Surrogate-model predictions (not calculations).

Ni (P6/mmm), dilute P solute by ML-r2SCAN meta-GGA -> solution energy relative to the elemental solute -1.01 eV
Ti₃GeN₄ (Pm-3m) by ML-r2SCAN meta-GGA -> formation energy from the elements -1.20 eV per atom